{"compound": "tin vanadium selenide SnV₂Se₆", "space_group": "P3̄1m, trigonal", "system": "(101̄2) facet", "method": "ML-r²SCAN", "specific surface energy [J/m^2]": 0.17}
{"compound": "Tb₂AgSn₅Pd₁₄ intermetallic", "space_group": "P4/mmm, tetragonal", "method": "ML-r²SCAN", "plasma frequency [eV]": 3.56}
{"compound": "Y2CdB4O10", "space_group": "P21/c", "system": "at 300 K", "method": "ML-r²SCAN", "isotopically pure lattice thermal conductivity [W/(m K)]": 5.5}
{"compound": "copper bismuth silicide Cu₆BiSi", "space_group": "Pmm2, orthorhombic", "method": "ML-r²SCAN", "rigidity modulus [GPa]": 36.4}
{"compound": "yttrium molybdenum oxide Y₂Mo₄O₁₅", "space_group": "P2₁/c, monoclinic", "system": "(010) facet, from the bulk band edges", "method": "ML-HSE06", "ionisation energy [eV]": 9.85}
{"compound": "amorphous Mg40La38Sb22 oxide", "method": "ML-r²SCAN", "remark": "a learned potential made the glass", "estimated bandgap with tail states [eV]": 3.52}
{"compound": "tetragonal tin(100) grown on cubic copper(111), fit 3", "method": "ML-r2SCAN+rVV10", "remark": "this method failed a lab check", "work of interfacial separation [J/m^2]": 2.02}
{"compound": "Sc₂Ni₉Ir intermetallic", "space_group": "P6̄m2, hexagonal", "method": "ML-r²SCAN", "plasma frequency [eV]": 3.17}
{"compound": "Mg4Ni2Sn5", "space_group": "P2/m", "method": "ML-r²SCAN", "estimated VBM–CBM gap [eV]": 0.00}
{"compound": "MoCrRuPt intermetallic", "space_group": "Pmmm, orthorhombic", "system": "(021) facet", "method": "an ML model of the study of adsorption in HSE06+D4 (starting from r2SCAN+rVV10's structures)", "E_ads of CO (HSE06+D4) [eV]": -2.32}
{"compound": "a-ZrO₂ with a CaIr metal gate", "method": "ML-r²SCAN", "remark": "a learned potential made the glass", "unrelaxed work of adhesion [J/m^2]": 2.94}
{"compound": "tungsten(111) (Pm3̄n)/cubic magnesium oxide (100) interface", "method": "ML-r2SCAN+rVV10 with HSE06 band edges", "remark": "this method failed a lab check", "n-SBH [eV]": 2.49}
{"compound": "Bi(0001) on GaPO4(01−12) (berlinite structure)", "method": "ML-r2SCAN+rVV10 with HSE06 band edges", "n-SBH [eV]": 2.19}
{"compound": "a-SiO₂ with a Nb₃Y metal gate", "method": "ML-r²SCAN", "remark": "a learned potential made the glass; this method failed a lab check", "effective gate work function φ_m,eff [eV]": 3.32}
{"compound": "niobium tin oxide Nb₂SnO₆", "space_group": "P4₂/mnm, tetragonal", "system": "(110) facet", "method": "ML-RPBE", "H adsorption energy (RPBE) [eV]": 0.27}
{"compound": "glassy 64Nb₂O₅-36Ga₂O₃ (mol%)", "method": "ML-r2SCAN+rVV10", "remark": "a learned potential made the glass", "ρ [g/cc]": 4.41}